Rough figures, taken from calculations and perturbed at random

crystal & symmetry & case & method & result \\
\hline
ordered Hf0.5Zr0.5O2 & Pc & vacancy–La defect pair (Va_O–La_Hf), an ordered alloy & approximate HSE06 & transition level above valence band (-1/-2) 4.9 eV \\
β-Ga2O3 & - & H–Be defect pair (H_i–Be_Ga) & approximate HSE06 & transition level above valence band (+1/0) 0.29 eV \\
monoclinic ZrO2 & P21/c & Cl on O's site next to interstitial F & approximate HSE06 & transition level above valence band (+2/0) 0.86 eV \\
monoclinic HfO2 & P21/c & Ba on Hf's site next to S on O's site & approximate HSE06 & transition level above valence band (0/-2) 2.87 eV \\
4H-SiC & P63mc & N on C's site next to O on C's site & approximate HSE06 & transition level above valence band (+1/-1) 3.33 eV \\
zinc-blende GaAs & - & As on the Ga site & approximate HSE06 & transition level above valence band (+1/0) 0.44 eV \\
low quartz (SiO2) & - & vacancy–As defect pair (Va_O–As_Si) & approximate HSE06 & transition level above valence band (0/-1) 5.47 eV \\